Output of a DFT surrogate for known or invented materials (not simulated directly).

With ML-r2SCAN meta-GGA, we obtain for F2IrSn3 [Amm2] a cohesive energy of 4.33 eV per atom.
With ML-r2SCAN meta-GGA, we obtain for MnSn3La2 [P4/mmm] a cohesive energy of 4.12 eV per atom.